Machine-learning estimates, not calculations

aluminum nitride, pair made of carbon on the aluminum site and carbon on the nitrogen site by ML-predicted HSE -> pair binding energy ((C_Al-C_N) (q = +4) from C_Al (q = +1) + C_N (q = +3), > 0 is attractive) 3.29 eV
monoclinic HfO2 [P21/c], O on Hf's site next to Sn on Hf's site by ML-estimated HSE (remark: shallow levels aren't counted) -> (2+/+) thermodynamic transition level above the valence band edge 0.96 eV